Surrogate-model predictions

Cu<sub>2</sub>CdSnS<sub>4</sub>(001) deposited on Na<sub>2</sub>S(111) was studied in estimated r2SCAN+rVV10, where its W<sub>sep</sub> equals 0.59 J/m^2. Within estimated r2SCAN+rVV10, Pm-3m FeNi3(111) on Fddd TiGe2(010) is found to have a W<sub>sep</sub> of 3.41 J/m^2. Within estimated r2SCAN+rVV10, Ta<sub>2</sub>Si(211) deposited on ZrH<sub>2</sub>(101) is found to have a W<sub>sep</sub> of 2.82 J/m^2. Within estimated r2SCAN+rVV10, the Ta(110)/rutile-structured SiO<sub>2</sub>(100) interface (remark: this method failed a lab check: a work of adhesion's change between two substrates) is found to have a W<sub>sep</sub> of 1.37 J/m^2. Within estimated r2SCAN+rVV10, P63/mmc Ru(10-10) on Fd-3m YPt2(110) is found to have a W<sub>sep</sub> of 3.96 J/m^2. Within estimated r2SCAN+rVV10, R-3m Bi(01-12) on P-3m1 ZrSe2(0001) (remark: this method failed a lab check: work of separation) is found to have a W<sub>sep</sub> of 0.33 J/m^2. Within estimated r2SCAN+rVV10, V<sub>3</sub>Sb(110) deposited on V(100) is found to have a W<sub>sep</sub> of 5.15 J/m^2. Within estimated r2SCAN+rVV10, SrMg<sub>2</sub>Bi<sub>2</sub>(0001) deposited on trigonal SiO<sub>2</sub>(01-11) is found to have a W<sub>sep</sub> of 1.62 J/m^2. P6/mmm TiB2(10-12) on Fm-3m NbN(100) was studied in estimated r2SCAN+rVV10, where its W<sub>sep</sub> equals 3.89 J/m^2. YIr<sub>2</sub>(110) deposited on Th(110) was studied in estimated r2SCAN+rVV10, where its W<sub>sep</sub> equals 4.24 J/m^2. Nb<sub>3</sub>S<sub>4</sub>(11-20) deposited on Ba<sub>2</sub>ZnBi<sub>2</sub>(110) was studied in estimated r2SCAN+rVV10 (remark: this method failed a lab check: work of separation), where its W<sub>sep</sub> equals 0.92 J/m^2. YMg(100) deposited on Ca<sub>2</sub>AsI(10-11) was studied in estimated r2SCAN+rVV10 (remark: this method failed a lab check: work of separation), where its W<sub>sep</sub> equals 0.87 J/m^2. Dy(0001) deposited on NbAs(101) was studied in estimated r2SCAN+rVV10, where its W<sub>sep</sub> equals 3.62 J/m^2. Fm-3m HoS(100) on P-6m2 MoP(0001) was studied in estimated r2SCAN+rVV10, where its W<sub>sep</sub> equals 2.64 J/m^2. TaS<sub>2</sub>(0001) deposited on Bi<sub>4</sub>Se<sub>3</sub>(0001) was studied in estimated r2SCAN+rVV10, where its W<sub>sep</sub> equals 0.45 J/m^2. Within estimated r2SCAN+rVV10, Cmcm Pd3Te2(010) on P4/nmm Ba2OTe(001) (remark: this method failed a lab check: work of separation) is found to have a W<sub>sep</sub> of 0.72 J/m^2.